Y$_{3}$AsSe$_{3}$(010) in Cm, #8 was studied in ML-r²SCAN+rVV10, where its ionization potential equals 4.86 eV.
ErGa$_{4}$(010) in Imma, #74 was studied in ML-RPBE, where its adsorption energy of C by RPBE equals 2.86 eV.
Pr$_{2}$Cu$_{3}$Al$_{5}$ in Ibam, #72 was studied in ML-r2SCAN, where its plasma frequency equals 4.08 eV.
Within ML-r2SCAN, melt-quenched amorphous Zn$_{0.73}$Si$_{0.2}$Sn$_{0.07}$O$_{1.27}$ (remark: a learned potential made the glass) is found to have a static dielectric constant of 10.9.
Within ML-r²SCAN with hybrid band edges, a-Sc$_{0.6}$Zr$_{0.4}$O$_{1.7}$ on 4H-SiC (remark: a learned potential made the glass; this method failed a lab check) is found to have an electron barrier of 0.46 eV.
Within ML-r2SCAN, Na4SnTe4 in P212121 is found to have a mean electron effective mass of 0.78 electron masses.
Within ML-r²SCAN+rVV10, Cu2SnTaTe5 in C2/c is found to have a shear modulus of 15.9 GPa.
Y$_{2}$O$_{3}$(110) (bixbyite type) covered by Zn(0001) was studied in ML-r²SCAN+rVV10 (remark: this method failed a lab check), where its work of separation equals 1.02 J/m².